ML-r2SCAN+rVV10 predicts that a-SiCOH (atomic ratio Si:C:O:H = 54:25:7:14, mass density 2.481 g cm⁻³) (remark: a learned potential made the glass) has an energy of formation ΔE$_f$ of -0.15 eV atom⁻¹.

ML-r2SCAN+rVV10 gives a-Y–Hf–Al–O (19.1 at.% Y, 12.4 at.% Hf, 6 at.% Al and 62.5 at.% O) (remark: a learned potential made the glass) an energy of formation ΔE$_f$ of -3.73 eV atom⁻¹.

ML-r2SCAN+rVV10 predicts that a-La–Al–O–N (24.8 at.% La, 17.2 at.% Al, 48.2 at.% O and 9.9 at.% N) (remark: a learned potential made the glass) has an energy of formation ΔE$_f$ of -3.14 eV atom⁻¹.

ML-r2SCAN+rVV10 gives amorphous Ba46In25Se29 (remark: a learned potential made the glass) an energy of formation ΔE$_f$ of -1.18 eV atom⁻¹.

ML-r2SCAN+rVV10 gives amorphous Al32Zr30Nb22Sr16 oxide (remark: a learned potential made the glass) an energy of formation ΔE$_f$ of -3.30 eV atom⁻¹.

ML-r2SCAN+rVV10 gives amorphous Ti66Bi34 oxide (remark: a learned potential made the glass) an energy of formation ΔE$_f$ of -2.73 eV atom⁻¹.

ML-r2SCAN+rVV10 predicts that amorphous Si63B30Zr7 oxide (remark: a learned potential made the glass) has an energy of formation ΔE$_f$ of -2.89 eV atom⁻¹.

ML-r2SCAN+rVV10 predicts that amorphous Zn60Ag30Ga10 oxide (remark: a learned potential made the glass) has an energy of formation ΔE$_f$ of -1.30 eV atom⁻¹.

ML-r2SCAN+rVV10 gives a-Bi–B–Ti–O (31.5 at.% Bi, 4.7 at.% B, 3.1 at.% Ti and 60.6 at.% O) (remark: a learned potential made the glass) an energy of formation ΔE$_f$ of -1.62 eV atom⁻¹.

ML-r2SCAN+rVV10 predicts that a-Si–Al–O–N (21.9 at.% Si, 18.7 at.% Al, 34.4 at.% O and 24.9 at.% N) (remark: a learned potential made the glass) has an energy of formation ΔE$_f$ of -2.20 eV atom⁻¹.

ML-r2SCAN+rVV10 predicts that a-Al–B–Y–Ge–O (17.9 at.% Al, 8.2 at.% B, 7.8 at.% Y, 5.1 at.% Ge and 61 at.% O) (remark: a learned potential made the glass) has an energy of formation ΔE$_f$ of -3.00 eV atom⁻¹.

ML-r2SCAN+rVV10 gives a-LiAsTe (atomic ratio Li:As:Te = 8:23:69) (remark: a learned potential made the glass) an energy of formation ΔE$_f$ of 0.05 eV atom⁻¹.

ML-r2SCAN+rVV10 predicts that a-Ti–Hf–Ge–O (23.3 at.% Ti, 8.7 at.% Hf, 1.3 at.% Ge and 66.7 at.% O) (remark: a learned potential made the glass) has an energy of formation ΔE$_f$ of -3.35 eV atom⁻¹.

ML-r2SCAN+rVV10 predicts that a-Y–Al–Hf–O (22.1 at.% Y, 10.1 at.% Al, 6.6 at.% Hf and 61.3 at.% O) (remark: a learned potential made the glass) has an energy of formation ΔE$_f$ of -3.69 eV atom⁻¹.

ML-r2SCAN+rVV10 gives a-Si–Al–Ca–O–N (20.6 at.% Si, 13.2 at.% Al, 5.1 at.% Ca, 50.7 at.% O and 10.4 at.% N) (remark: a learned potential made the glass) an energy of formation ΔE$_f$ of -2.76 eV atom⁻¹.

ML-r2SCAN+rVV10 gives a-GeAsTeSe (atomic ratio Ge:As:Te:Se = 28:28:24:20) (remark: a learned potential made the glass) an energy of formation ΔE$_f$ of 0.01 eV atom⁻¹.

ML-r²SCAN predicts that amorphous Ni30Zr50P20 (remark: a learned potential made the glass) has an energy of formation ΔE$_f$ of -0.72 eV atom⁻¹.

ML-r2SCAN+rVV10 gives a-GeTeS (atomic ratio Ge:Te:S = 15:6:79) (remark: a learned potential made the glass) an energy of formation ΔE$_f$ of -0.06 eV atom⁻¹.

ML-r2SCAN+rVV10 predicts that a-Si–Zr–K–O (14.9 at.% Si, 12.5 at.% Zr, 11.8 at.% K and 60.8 at.% O) (remark: a learned potential made the glass) has an energy of formation ΔE$_f$ of -3.11 eV atom⁻¹.

ML-r2SCAN+rVV10 predicts that a-Bi–Ge–O (23 at.% Bi, 14.1 at.% Ge and 62.8 at.% O) (remark: a learned potential made the glass) has an energy of formation ΔE$_f$ of -1.50 eV atom⁻¹.

ML-r2SCAN+rVV10 gives amorphous B79Zr21 at 1.469 g/cm³ (remark: a learned potential made the glass) an energy of formation ΔE$_f$ of -0.17 eV atom⁻¹.

ML-r2SCAN+rVV10 gives a-SiAsTeS (atomic ratio Si:As:Te:S = 39:16:35:10) (remark: a learned potential made the glass) an energy of formation ΔE$_f$ of -0.02 eV atom⁻¹.

ML-r2SCAN+rVV10 predicts that a-Si–Ge–P–O (24.2 at.% Si, 7.6 at.% Ge, 1.3 at.% P and 66.9 at.% O) (remark: a learned potential made the glass) has an energy of formation ΔE$_f$ of -2.65 eV atom⁻¹.

ML-r2SCAN+rVV10 predicts that amorphous Ta79Ti21 oxynitride with 71% N (remark: a learned potential made the glass) has an energy of formation ΔE$_f$ of -1.88 eV atom⁻¹.

ML-r2SCAN+rVV10 predicts that a-Ta–P–O (19.4 at.% Ta, 9.1 at.% P and 71.4 at.% O) (remark: a learned potential made the glass) has an energy of formation ΔE$_f$ of -2.81 eV atom⁻¹.

ML-r2SCAN+rVV10 gives a-Sb$_4$Se (remark: a learned potential made the glass) an energy of formation ΔE$_f$ of 0.04 eV atom⁻¹.

ML-r2SCAN+rVV10 gives a-Sn–Zn–In–Hf–O (17.2 at.% Sn, 8.2 at.% Zn, 7.5 at.% In, 4.5 at.% Hf and 62.7 at.% O) (remark: a learned potential made the glass) an energy of formation ΔE$_f$ of -1.99 eV atom⁻¹.

ML-r2SCAN+rVV10 gives amorphous Si67Zr20La13 oxide (remark: a learned potential made the glass) an energy of formation ΔE$_f$ of -3.20 eV atom⁻¹.

ML-r2SCAN+rVV10 predicts that a-Si:H (81 at.% Si and 19 at.% H, mass density 1.914 g cm⁻³) (remark: a learned potential made the glass) has an energy of formation ΔE$_f$ of 0.25 eV atom⁻¹.

ML-r2SCAN+rVV10 gives amorphous Sn62Te38 (remark: a learned potential made the glass) an energy of formation ΔE$_f$ of -0.02 eV atom⁻¹.

ML-r²SCAN gives amorphous FeSiP alloy (atomic ratio Fe:Si:P = 69:17:14) (remark: a learned potential made the glass) an energy of formation ΔE$_f$ of -0.14 eV atom⁻¹.

ML-r2SCAN+rVV10 predicts that amorphous Al79Mg21 oxide (remark: a learned potential made the glass) has an energy of formation ΔE$_f$ of -3.18 eV atom⁻¹.